# A fitted model's guesses for real and hypothetical materials (not first-principles results)

## film of trigonal HfTe₂ (0001) on tetragonal PbF₄ (001)
ML-r2SCAN+rVV10 with HSE06 band edges results
remark: this method failed a lab check
n-type Schottky barrier: 0.04 eV